Task: estimate the ML-r²SCAN result for Li2MgFeSi5O13 [P-1] (at 300 K).
Answer: 50% thermal conductivity accumulation frequency 71 cm-1

Q: What does ML-HSE06 give for cubic Mg3Fe2Ge3O12 [Ia-3d]?
A: The optical birefringence is 0.00.

Q: What does ML-r²SCAN give for orthorhombic YThFe8Co8Ni6 [Pmmm]?
A: The cohesive energy per atom with spin-orbit coupling (SOC) is 4.8 eV/atom.

Task: estimate the ML-r²SCAN result for Mg5In5Sn2 [C2/m].
Answer: root-mean-square Fermi velocity 10 ×10⁵ m/s